a-SiLaSrOxNy (Si:La:Sr = 59:34:7, O:N = 64:36) was studied in ML-r²SCAN (remark: a learned potential made the glass), where its formation energy equals -2.54 eV/atom. a-Si0.52Mg0.48O1.52 was studied in ML-r²SCAN (remark: a learned potential made the glass), where its formation energy equals -2.92 eV/atom. Within ML-r2SCAN+D3, a-Ge20Sb28Se34Si18 (remark: a learned potential made the glass) is found to have a formation energy of -0.06 eV/atom. Within ML-r²SCAN, a-Al0.5Sc0.25Si0.25O1.625 (remark: a learned potential made the glass) is found to have a formation energy of -3.21 eV/atom. Within ML-r2SCAN+D3, a-Ge14S50Se36 (remark: a learned potential made the glass) is found to have a formation energy of -0.04 eV/atom. amorphous Y35Al31Si18Ti16 oxide was studied in ML-r²SCAN (remark: a learned potential made the glass), where its formation energy equals -3.34 eV/atom. Within ML-r²SCAN, a-Si0.75Al0.19Sc0.06O1.875 (remark: a learned potential made the glass) is found to have a formation energy of -2.98 eV/atom. a-MgSiOxNy (Mg:Si = 51:49, O:N = 88:12) was studied in ML-r²SCAN (remark: a learned potential made the glass), where its formation energy equals -2.68 eV/atom. Within ML-r²SCAN, a-SiSrOxNy (Si:Sr = 64:36, O:N = 71:29) (remark: a learned potential made the glass) is found to have a formation energy of -2.51 eV/atom. Within ML-r²SCAN, a-Al0.35Si0.29Sr0.21Mg0.15O1.465 (remark: a learned potential made the glass) is found to have a formation energy of -3.11 eV/atom. Within ML-r²SCAN, a-Si0.68La0.26Ta0.06O1.9 (remark: a learned potential made the glass) is found to have a formation energy of -3.13 eV/atom. Within ML-r2SCAN+D3, a-Se8Si12Te80 (remark: a learned potential made the glass) is found to have a formation energy of 0.06 eV/atom.